amorphous Zr17.6Ta11.9Ti1.9O68.7
functional: ML-r2SCAN with HSE06's shift
remark: a learned potential made the glass; this method failed a lab check
estimated optical gap E_opt from Tauc extrapolation: 4.66 eV

Mg2Mn2Al3 [I4/mmm]
functional: ML-r2SCAN
formation energy: -0.10 eV per atom

amorphous Si35.2Lu3.9O30.5N30.5
functional: ML-r2SCAN with HSE06's shift
remark: a learned potential made the glass; this method failed a lab check
estimated optical gap E_opt from Tauc extrapolation: 4.89 eV

In3Ga9Sb3PS21 [P-1]
functional: ML-HSE06
estimated energy band gap: 2.61 eV